Estimated by a model fitted to DFT

Crystal & Symmetry & Case & Method & Remark & Result \\
\hline
HfZrO4 & Pc & Mn on Hf's site next to Zn on Zr's site, an ordered alloy & ML-predicted HSE06 & shallow levels aren't counted & transition level above valence band (+1/0) 0.93 eV \\
rutile SnO2 & P42/mnm & Li on Sn's site next to Zn on Sn's site & estimated HSE06 & shallow levels aren't counted & transition level above valence band (-3/-4) 2.39 eV \\
tetragonal SrTiO3 & I4/mcm & B on Sr's site next to N on O's site & estimated HSE06 & shallow levels aren't counted & transition level above valence band (+4/0) 1.75 eV \\
GaN (gallium nitride) & - & Nb-P pair (Nb$_{\mathrm{Ga}}$–P$_{\mathrm{N}}$) & estimated HSE06 & shallow levels aren't counted & transition level above valence band (+1/0) 2.59 eV \\
monoclinic hafnium oxide & - & Ti-W pair (Ti$_{\mathrm{Hf}}$–W$_{\mathrm{Hf}}$) & ML-predicted HSE06 & shallow levels aren't counted & transition level above valence band (+1/0) 3.45 eV \\
beta-silicon nitride & - & C-Li pair (C$_{\mathrm{N}}$–Li$_{\mathrm{i}}$) & ML-HSE06 & shallow levels aren't counted & transition level above valence band (+2/+1) 0.38 eV \\
cubic yttrium oxide & Ia-3 & Ca-Ni pair (Ca$_{\mathrm{Y}}$–Ni$_{\mathrm{i}}$) & estimated HSE06 & shallow levels aren't counted & transition level above valence band (+2/+1) 0.81 eV \\
wurtzite AlN & P63mc & Si on N's site next to Zn on Al's site & surrogate HSE06 & shallow levels aren't counted & transition level above valence band (+5/+4) 0.01 eV \\
zinc-blende ZnS & - & F-Ta pair (F$_{\mathrm{S}}$–Ta$_{\mathrm{Zn}}$) & ML-estimated HSE06 & shallow levels aren't counted & transition level above valence band (0/-1) 3.12 eV \\
rutile germanium dioxide & - & Mg-N pair (Mg$_{\mathrm{Ge}}$–N$_{\mathrm{i}}$) & surrogate HSE06 & shallow levels aren't counted & transition level above valence band (+3/+1) 0.21 eV \\
low quartz (silica) & - & C-Be pair (C$_{\mathrm{Si}}$–Be$_{\mathrm{i}}$) & surrogate HSE06 & shallow levels aren't counted & transition level above valence band (0/-2) 7.31 eV \\
monoclinic ZrO2 & P21/c & Te on O's site next to Ti on Zr's site & estimated HSE06 & shallow levels aren't counted & transition level above valence band (0/-1) 3.82 eV \\
Si (silicon) & - & defect pair of substitutional Pt and a vanadium interstitial defect & surrogate HSE06 & shallow levels aren't counted & transition level above valence band (+2/+1) 0.04 eV \\
HfSiO4 & I41/amd & La on Si's site next to interstitial N & surrogate HSE06 & shallow levels aren't counted & transition level above valence band (+2/+1) 1.49 eV \\
3C-silicon carbide & F-43m & Cl-F pair (Cl$_{\mathrm{Si}}$–F$_{\mathrm{i}}$) & surrogate HSE06 & shallow levels aren't counted & transition level above valence band (+1/0) 1.7 eV \\
wurtzite BeO & P63mc & W on Be's site next to interstitial Cl & surrogate HSE06 & shallow levels aren't counted & transition level above valence band (+1/0) 5.57 eV \\
ZnSe (zinc selenide) & - & Y-vacancy pair (Y$_{\mathrm{Zn}}$–V$_{\mathrm{Se}}$) & ML-HSE06 & shallow levels aren't counted & transition level above valence band (+3/+1) 0.83 eV \\
hexagonal lanthanum oxide & P-3m1 & C-C pair (C$_{\mathrm{La}}$–C$_{\mathrm{La}}$) & surrogate HSE06 & shallow levels aren't counted & transition level above valence band (0/-2) 3.8 eV \\
CuAu-type In$_{0.5}$Ga$_{0.5}$As & - & Al-vacancy pair (Al$_{\mathrm{Ga}}$–V$_{\mathrm{Ga}}$), compositionally ordered alloy & surrogate HSE06 & shallow levels aren't counted & transition level above valence band (-1/-2) 0.31 eV \\
theta-alumina & C2/m & Ga-Na pair (Ga$_{\mathrm{Al}}$–Na$_{\mathrm{i}}$) & ML-HSE06 & shallow levels aren't counted & transition level above valence band (+1/-1) 5.92 eV \\
BN & F-43m & vacancy of B next to interstitial F & estimated HSE06 & shallow levels aren't counted & transition level above valence band (+1/0) 1.11 eV \\
zinc-blende SiGe & F-43m & Pd on Si's site next to interstitial vanadium (V, which isn't a vacancy), an ordered alloy & estimated HSE06 & shallow levels aren't counted & transition level above valence band (0/-1) 0.87 eV \\
alpha-tin monoxide & P4/nmm & Ga-Nb pair (Ga$_{\mathrm{Sn}}$–Nb$_{\mathrm{Sn}}$) & ML-HSE06 & shallow levels aren't counted & transition level above valence band (+1/0) 0.01 eV \\
sinoite (disilicon dinitride oxide) & - & S-vacancy pair (S$_{\mathrm{N}}$–V$_{\mathrm{N}}$) & ML-HSE06 & shallow levels aren't counted & transition level above valence band (+2/+1) 2.09 eV \\